Machine-learning estimates, not calculations

film of ScSi(001) on Ir3Si(110) / ML-estimated r2SCAN+rVV10 / ideal work of separation (W_sep): 4.97 J/m^2
film of ScPdSb(110) on SrS(100) / ML-estimated r2SCAN+rVV10 / ideal work of separation (W_sep): 0.81 J/m^2
film of tetragonal YSi2(101) on TiAl(110) / ML-estimated r2SCAN+rVV10 / ideal work of separation (W_sep): 2.74 J/m^2
Pm-3n Cr3Si(110) on Cmcm ScSi(111) / ML-estimated r2SCAN+rVV10 / ideal work of separation (W_sep): 4.14 J/m^2
film of ZnSnO3(11-20) on LiBr(110) / ML-estimated r2SCAN+rVV10 / ideal work of separation (W_sep): 0.92 J/m^2
film of ZrRu(110) on In2Ge2O7(110) / ML-estimated r2SCAN+rVV10 (remark: this method failed a lab check: work of separation) / ideal work of separation (W_sep): 2.85 J/m^2
film of YSi(010) on VN(100) / ML-estimated r2SCAN+rVV10 / ideal work of separation (W_sep): 1.87 J/m^2
film of Al(111) on V6Si5(110) / ML-estimated r2SCAN+rVV10 / ideal work of separation (W_sep): 2.93 J/m^2
film of NbSe3(001) on Ag(111) / ML-estimated r2SCAN+rVV10 / ideal work of separation (W_sep): 1.01 J/m^2
film of Fe(100) on HfB2(10-11) / ML-estimated r2SCAN+rVV10 / ideal work of separation (W_sep): 4.26 J/m^2
Pm-3m ScPd3(110) on R3m BaTiO3(11-20) / ML-estimated r2SCAN+rVV10 (remark: this method failed a lab check: work of separation) / ideal work of separation (W_sep): 1.97 J/m^2
film of CaNb2O6(100) on hexagonal GaN(11-20) / ML-estimated r2SCAN+rVV10 / ideal work of separation (W_sep): 1 J/m^2